{"formula": "BaGaBO3F2", "sg": "P6_3/m, #176", "xc": "ML-HSE06 hybrid DFT", "ε∞": 2.7}
{"formula": "amorphous Mg65Mo30Y5 oxynitride with 52% N", "xc": "ML-r2SCAN+rVV10", "remark": "a learned potential made the glass", "formation energy relative to the pure elements [eV/atom]": -1.8}
{"formula": "(0001)-oriented MnMgTeO6 surface", "sg": "P312, #149", "xc": "ML-r2SCAN+U", "surface energy σ [J/m2]": 0.9}
{"formula": "CsAs2Se3", "sg": "P2_1/c, #14", "xc": "ML-r2SCAN+rVV10", "effective mass (holes) [m_0]": 2.3}